Estimates for ideal, clean interfaces

cubic HfB12(100)/cubic Ca(100); ML-r2SCAN+rVV10; work of interfacial separation 2.64 J/m2